- Sr3LaNi8 (R-3m): ML-r²SCAN resistivity times mean free path along best axis 19 ×10⁻¹⁶ Ω m²
- C9H21CuISb3 (P-1): ML-r²SCAN+rVV10 cohesive energy with spin-orbit coupling 3.9 eV/atom
- Mg2MnGa3 (Cmcm): ML-r²SCAN lowest plasma frequency 2.8 eV
- MnIn2WO8 (Cmmm): ML-HSE predicted least direct gap 2.5 eV